Estimated by a model fitted to DFT

We ran ML-r2SCAN+rVV10 on P42/mnm CrO2(110) on Pm-3m Po(100) and found that its work of separation is 1.3 J/m².
We ran ML-r2SCAN+rVV10 on Pm-3m TbHg(111) on Pnnm FeAs2(001) (remark: this method failed a lab check: work of separation) and found that its work of separation is 2.9 J/m².
When the cubic MgAg(111)/Cu3Au-type HfIr3(111) interface is calculated with ML-r2SCAN+rVV10, the work of separation is 3 J/m².
When the fcc Cu(100)/α-Ti2Se(100) interface is calculated with ML-r2SCAN+rVV10, the work of separation is 3 J/m².
We ran ML-r2SCAN+rVV10 on the hexagonal Zr(10-10)/orthorhombic perovskite GdGaO3(110) interface (remark: this method failed a lab check: work of separation) and found that its work of separation is 3 J/m².
We ran ML-r2SCAN+rVV10 on the hexagonal Ti2AlC(0001)/tetragonal SrMoO4(101) interface (remark: this method failed a lab check: work of separation) and found that its work of separation is 2.2 J/m².
We ran ML-r2SCAN+rVV10 on the cubic Fe4N(100)/body-centered cubic Mo(100) interface and found that its work of separation is 5.4 J/m².
We ran ML-r2SCAN+rVV10 on the cubic BAs(110)/SiC(110) (F-43m) interface and found that its work of separation is 2.4 J/m².
We ran ML-r2SCAN+rVV10 on the orthorhombic RuB2(001)/trigonal SiO2(01-11) interface (remark: this method failed a lab check: work of separation) and found that its work of separation is 1.8 J/m².
When the hexagonal close-packed Lu(0001)/body-centered cubic Na(111) interface is calculated with ML-r2SCAN+rVV10, the work of separation is 1.1 J/m².
We ran ML-r2SCAN+rVV10 on the hexagonal TiSe(10-10)/orthorhombic Rb2PtS2(013) interface (remark: this method failed a lab check: work of separation) and found that its work of separation is 0.5 J/m².
We ran ML-r2SCAN+rVV10 on the cubic CsPbCl3(110)/hexagonal Si3N4(10-10) interface and found that its work of separation is 1 J/m².
When Pnma SrCaGe(100) on P63mc AlN(10-10) is calculated with ML-r2SCAN+rVV10, the work of separation is 1.5 J/m².
We ran ML-r2SCAN+rVV10 on Cmcm Pd3Te2(010) on P63/mmc CuScO2(11-20) (remark: this method failed a lab check: work of separation) and found that its work of separation is 0.9 J/m².
We ran ML-r2SCAN+rVV10 on the fcc Cu(111)/hexagonal TaSi2(10-10) interface and found that its work of separation is 3 J/m².
We ran ML-r2SCAN+rVV10 on In(101) on MoB(110) (α-MoB structure) (remark: this method has passed no lab check, and failed one on pairs that react) and found that its work of separation is 2 J/m².
We ran ML-r2SCAN+rVV10 on the orthorhombic BaMgF4(010)/cubic KZnF3(110) interface and found that its work of separation is 0.7 J/m².
When the 4H SiC(11-20)/monoclinic HfS3(001) interface is calculated with ML-r2SCAN+rVV10, the work of separation is 0.7 J/m².
We ran ML-r2SCAN+rVV10 on the B2 HoHg(100)/cubic LuNiSb(110) interface (remark: this method failed a lab check: work of separation) and found that its work of separation is 2.4 J/m².
When the scheelite ZrGeO4(103)/trigonal SrMg2Sb2(10-11) interface is calculated with ML-r2SCAN+rVV10, the work of separation is 2.1 J/m².
We ran ML-r2SCAN+rVV10 on the cubic PdCu3(111)/orthorhombic CaAg(010) interface and found that its work of separation is 2.3 J/m².
When I-4 Ti3Ge(110) on P63/mcm Nb5N6(10-12) is calculated with ML-r2SCAN+rVV10, the work of separation is 4.1 J/m².
We ran ML-r2SCAN+rVV10 on Pm-3m VIr3(111) on P-3m1 Ti2O(0001) and found that its work of separation is 6.2 J/m².
We ran ML-r2SCAN+rVV10 on the tetragonal Ni2B(101)/rhombohedral RbLuO2(10-14) interface (remark: this method failed a lab check: work of separation) and found that its work of separation is 1.3 J/m².
We ran ML-r2SCAN+rVV10 on the rhombohedral LiPb(10-11)/face-centered cubic Rh(111) interface and found that its work of separation is 2.6 J/m².
When the orthorhombic RuB2(100)/CrSi2-type TaGe2(10-11) interface is calculated with ML-r2SCAN+rVV10, the work of separation is 2.9 J/m².
When Fm-3m Ir2P(111) on Fm-3m MgO(100) is calculated with ML-r2SCAN+rVV10 (remark: this method failed a lab check: work of separation), the work of separation is 0.8 J/m².
When Sn(100) on orthorhombic perovskite-type LaScO3(010) is calculated with ML-r2SCAN+rVV10 (remark: this method failed a lab check: a work of adhesion's change between two substrates), the work of separation is 1.1 J/m².
We ran ML-r2SCAN+rVV10 on the tetragonal AlInAs2(100) [zincblende (110)]/trigonal BaZnO2(10-10) interface and found that its work of separation is 1.4 J/m².
When the L12 ThRh3(111)/body-centered cubic Na(110) interface is calculated with ML-r2SCAN+rVV10, the work of separation is 1.4 J/m².
When the hexagonal La(0001)/cubic TiIr3(100) interface is calculated with ML-r2SCAN+rVV10, the work of separation is 4.2 J/m².
We ran ML-r2SCAN+rVV10 on the cubic Si(100)/tetragonal Ga2AsP(001) [zincblende (100)] interface and found that its work of separation is 1.8 J/m².